Estimates for ideal, clean interfaces

With surrogate r2SCAN+rVV10, we obtain for antifluorite Ir2P(100) deposited on tetragonal SrCu2O2(100) (remark: this method failed a lab check: work of separation) a work of separation per unit area of 2.1 J m⁻².